A machine-learned model estimated all of the following values to approximate the stated functional; they are not calculations or measurements. Some random noise has been added.

Checked the ML-estimated HSE06 binding energy Eb for neutral pair from neutral constituents (positive if bound) for a Ca_Ga-Li_i pair in CuAu-I ordered InGaAs2 (P-4m2, an ordered alloy) and got 1.0 eV.
The table lists the ML-estimated HSE06 association energy (energy released on pairing, with all species neutral) for an extra F atom on the monolayer paired with one N atom in place of a host Mo atom at nearest-neighbour distance in 1L-MoTe2 as 1.3 eV.
Property: E_bind for neutral pair from neutral constituents (positive means attraction); system: Mo on Al's site next to interstitial W in wurtzite AlN (P63mc); ML-estimated HSE06 value: 2.4 eV.
The ML-estimated r2SCAN value of the impurity-modified work of separation for the Al3Sc(111)-on-Zr-terminated ZrB2(0001) interface carrying P at 5.3 atoms per nm² (remark: not checked against measurements) is about 1.9 J/m².
[ML-estimated HSE06] The binding energy (positive if they attract) (between neutral defects) for a H-on-F substitution next to W at an interstitial site in fluorite CaF<sub>2</sub> is about 4.3 eV.
The value we adopt for the ML-estimated HSE06 binding energy (positive if they attract) (between neutral defects) of Si on O's site next to interstitial C in rhombohedral LaAlO3 (R-3c) is 3.0 eV.
Question: For the Nb_i defect at the plane of contact between amorphous CaO and Si(100) (remark: an idealized interface; a learned potential made the glass), what is the solute segregation energy (energy with the dopant at its preferred interface site less that with it in the semiconductor) in ML-estimated r2SCAN? Answer: 0.58 eV.
For interstitial W where Al meets Si(111) (remark: an idealized interface), we find the ML-estimated r2SCAN segregation energy (dopant energy at the best interface site minus that inside the semiconductor) to be about -2.7 eV.
Estimated dopant segregation energy (best interface site relative to the semiconductor interior, negative if the interface is preferred) for amorphous Ga0.9Al0.1O1.5 on Si(100) with Sn on the Si sublattice at the interface (remark: an idealized interface; a learned potential made the glass) (ML-estimated r2SCAN): 0.2 eV.
